Estimates, from a fitted model

For each compound: ML-estimated thermal conductivity λ [W/(cm K)]; ML-estimated highest phonon frequency [cm⁻¹]; ML-estimated melting temperature [K]; ML-estimated enthalpy of formation [eV per atom]
Ag1 O1 Se1 Y1: 0.0173 459 1667 -2.1
BeAl₁.₉₈Cr₀.₀₂O₄: 0.286 898 2227 -3.4
Ba1 H4 O6 S1: 0.0108 2941 714 -1.8
As2 S2 Se1: 0.0150 358 614 -0.18
Bi2 Mg3 Te6 (P3̄1c, trigonal): 0.0085 213 1086 -0.59
Sb1 Se3 Sm3: 0.0139 193 2051 -1.9
Sc₀.₉₃Yb₀.₀₇BO₃: 0.143 1325 1958 -3.4
P1 Rh1 Y1 (F4̄3m, cubic): 0.073 343 1915 -1.4
Ce1 O1 S2 Sb1: 0.0091 481 1413 -1.9
CuCo0.66Sn1.34S4: 0.0117 360 1063 -0.54
P1 S1 V1: 0.062 483 1524 -0.9
Ga1 O1 S2 Sb1: 0.0183 689 976 -1.0
AgSbTe₁.₇Se₀.₃: 0.0229 161 826 -0.14
Nb1 Se4 Tl3: 0.00347 284 911 -0.58
Na6Tl2V3: 0.089 279 723 0.10
Cl1 O4 Pr2 Y1 (P4/mmm, tetragonal): 0.0273 579 2080 -3.6